Estimates, from a fitted model

Columns: ML-estimated band gap [electron volts]; ML-estimated mean atomic volume [Å³]; ML-estimated thermal conductivity [W/m·K]; ML-estimated fusion temperature [K]
Sn0.94Ge0.06Br2 3.11 31.5 0.60 502
Sr0.8Ca1.2GeO4 5.14 14.49 3.06 2025
Ag4As2Se3 1.15 22.1 0.287 775
Ti2InAgO6 2.80 11.81 2.17 1530
MnI3 2.39 36.3 1.03 716
V0.1Mo0.9O2 (P42/mnm) 0.86 10.94 9.1 1772
Mg0.1Cd0.9Te (F-43m) 1.70 33.3 2.20 1236
CeSi4Pb6O16 3.26 15.54 1.62 1286
Rb2.97Li0.03NdI6 (Fm-3m) 3.60 48.9 0.495 898
Ce2CN4 2.98 14.70 4.70 1820
Zn0.008Pb0.392Ca0.3Sr0.3MoO4 3.47 14.22 1.83 1441
LiCu3CrS4 1.39 17.71 1.87 1282
BaSc2S4 2.37 22.8 2.03 1828
K0.94Rb0.06F 10.32 19.58 3.82 1079
NaTiAsS4 1.55 22.0 0.91 859
Mn4Sn8N7 0.56 15.43 6.3 1099
Ba3SnAs2Se8 (Pnma) 1.20 29.7 0.478 1072
MnH4Br2O2 5.09 14.63 1.37 546
Na0.25Li0.75Bi2AuO5 2.08 14.60 1.16 1082
Ru3IO6 0.73 12.78 4.98 1397
Pb1.92Ti1.08O4 3.01 15.16 1.52 1225
ZnNiAs2O7 3.86 11.63 3.38 1371
Ho2Zr3GeW5O21 1.68 12.16 3.09 1877
Sn0.92Ge0.08Se (Pnma) 0.87 26.6 1.07 961